Q: What does ML-r²SCAN with HSE06's shift give for Sc2O3–La2O3–SrO glass (65.4 mol% Sc2O3, 21.5 mol% La2O3, 13.1 mol% SrO) (remark: a learned potential made the glass; this method failed a lab check)?
A: The estimated band gap energy by the Tauc method is 5.30 eV.

Task: estimate the ML-r²SCAN with HSE06's shift result for amorphous Si44Hf42Al14 oxynitride with 50% N (remark: a learned potential made the glass; this method failed a lab check).
Answer: estimated band gap energy by the Tauc method 3.93 eV

Q: What does ML-r²SCAN with HSE06's shift give for La2O3–ZrO2–Al2O3–SiO2 glass (50.4 mol% La2O3, 38.8 mol% ZrO2, 4.7 mol% Al2O3, 6.2 mol% SiO2) (remark: a learned potential made the glass; this method failed a lab check)?
A: The estimated band gap energy by the Tauc method is 5.23 eV.

Q: What does ML-r²SCAN with HSE06's shift give for Si40As6Te9S45 glass (at.%) (remark: a learned potential made the glass; this method failed a lab check)?
A: The estimated band gap energy by the Tauc method is 2.19 eV.

Task: estimate the ML-r²SCAN with HSE06's shift result for Ti0.46Hf0.35Sr0.19O1.06N0.5 glass (remark: a learned potential made the glass; this method failed a lab check).
Answer: estimated band gap energy by the Tauc method 3.37 eV

Task: estimate the ML-r²SCAN with HSE06's shift result for Si4Se19S77 glass (at.%) (remark: a learned potential made the glass; this method failed a lab check).
Answer: estimated band gap energy by the Tauc method 2.18 eV

Q: What does ML-r²SCAN with HSE06's shift give for SiO2–La2O3–B2O3 glass (64.9 mol% SiO2, 31.8 mol% La2O3, 3.4 mol% B2O3) (remark: a learned potential made the glass; this method failed a lab check)?
A: The estimated band gap energy by the Tauc method is 6.28 eV.

Task: estimate the ML-r²SCAN with HSE06's shift result for Sr44Ga24As32 glass (at.%) (remark: a learned potential made the glass; this method failed a lab check).
Answer: estimated band gap energy by the Tauc method 1.73 eV

Q: What does ML-r²SCAN with HSE06's shift give for amorphous W oxynitride with 66% N (remark: a learned potential made the glass; this method failed a lab check)?
A: The estimated band gap energy by the Tauc method is 2.73 eV.

Q: What does ML-r²SCAN with HSE06's shift give for amorphous Y82Al18 oxide (remark: a learned potential made the glass; this method failed a lab check)?
A: The estimated band gap energy by the Tauc method is 5.36 eV.

Q: What does ML-r²SCAN with HSE06's shift give for Hf0.67Al0.33O1.38N0.3 glass (remark: a learned potential made the glass; this method failed a lab check)?
A: The estimated band gap energy by the Tauc method is 4.21 eV.

Task: estimate the ML-r²SCAN with HSE06's shift result for Ta2O5–BaO–TeO2–Al2O3 glass (35.7 mol% Ta2O5, 35.7 mol% BaO, 21.4 mol% TeO2, 7.1 mol% Al2O3) (remark: a learned potential made the glass; this method failed a lab check).
Answer: estimated band gap energy by the Tauc method 4.50 eV

Task: estimate the ML-r²SCAN with HSE06's shift result for ZrO2–SiO2–Y2O3 glass (56.7 mol% ZrO2, 32.2 mol% SiO2, 11.1 mol% Y2O3) (remark: a learned potential made the glass; this method failed a lab check).
Answer: estimated band gap energy by the Tauc method 5.43 eV

Task: estimate the ML-r²SCAN with HSE06's shift result for Zr42As5Se53 glass (at.%) (remark: a learned potential made the glass; this method failed a lab check).
Answer: estimated band gap energy by the Tauc method 2.25 eV

Q: What does ML-r²SCAN with HSE06's shift give for As6Te70Se24 glass (at.%) (remark: a learned potential made the glass; this method failed a lab check)?
A: The estimated band gap energy by the Tauc method is 0.60 eV.

Q: What does ML-r²SCAN with HSE06's shift give for ZnO–SiO2–WO3–In2O3 glass (52.3 mol% ZnO, 34.9 mol% SiO2, 10.3 mol% WO3, 2.6 mol% In2O3) (remark: a learned potential made the glass; this method failed a lab check)?
A: The estimated band gap energy by the Tauc method is 4.18 eV.